The point defect Pm_Sc in Sc4LuAs3Se12 [Pnma, No. 62] was studied in ML-r²SCAN with HSE06 band edges (remark: further charges may be stable; 4f levels left out), where its charge-state transition level (+/0) referenced to the VBM equals 0.01 eV.
An Al<sub>i</sub> center in ordered Al<sub>1.5</sub>Ga<sub>0.5</sub>O<sub>3</sub> [R-3, rhombohedral] was studied in ML-DD-RSH-CAM (remark: further charges may be stable), where its charge-state transition level (+/0) referenced to the VBM equals 8.19 eV.
Within ML-r²SCAN with HSE06 band edges, a V<sub>S</sub> center in sodium lutetium sulfide (NaLuS<sub>2</sub>) [R-3m, rhombohedral] (remark: further charges may be stable) is found to have a charge-state transition level (+/0) referenced to the VBM of 2.72 eV.
Ba on Se's site in Mg2P2Se6 [R-3] was studied in ML-hybrid DFT (HSE06) (remark: further charges may be stable), where its charge-state transition level (+/0) referenced to the VBM equals 1.27 eV.
Within ML-PBE0, an Y<sub>Al</sub> center in aluminum(III) oxide (Al<sub>2</sub>O<sub>3</sub>) [R-3c, rhombohedral] (remark: further charges may be stable) is found to have a charge-state transition level (+/0) referenced to the VBM of 1.08 eV.
Within ML-hybrid DFT (HSE06), a P<sub>S</sub> center in lithium orthothioborate (Li<sub>3</sub>BS<sub>3</sub>) [Pnma, orthorhombic] (remark: further charges may be stable) is found to have a charge-state transition level (+/0) referenced to the VBM of 1.33 eV.
Within ML-DD-RSH-CAM, interstitial Zr in Zr3GeO8 [I-42m] (remark: further charges may be stable) is found to have a charge-state transition level (+/0) referenced to the VBM of 5.19 eV.
A Sm<sub>K</sub> center in BeK<sub>7</sub>P<sub>15</sub> [R3m, rhombohedral] was studied in ML-r²SCAN+rVV10 with HSE06 band edges (remark: further charges may be stable; 4f levels left out), where its charge-state transition level (+/0) referenced to the VBM equals 1.65 eV.
Within ML-hybrid DFT (HSE06), an O<sub>i</sub> center in CrKCsO<sub>4</sub> [P2<sub>1</sub>/m, monoclinic] (remark: further charges may be stable) is found to have a charge-state transition level (+/0) referenced to the VBM of 1.19 eV.
Within ML-DD-RSH-CAM, a Ni<sub>O</sub> center in gurimite (barium orthovanadate) (remark: further charges may be stable) is found to have a charge-state transition level (+/0) referenced to the VBM of 4.36 eV.
An O<sub>i</sub> center in TlAgO<sub>2</sub> [R-3m, rhombohedral] was studied in ML-hybrid DFT (HSE06) (remark: further charges may be stable), where its charge-state transition level (+/0) referenced to the VBM equals 0.43 eV.
Ni on Mo's site in MoO3 [P21/m] was studied in ML-hybrid DFT (HSE06) (remark: further charges may be stable), where its charge-state transition level (+/0) referenced to the VBM equals 0.91 eV.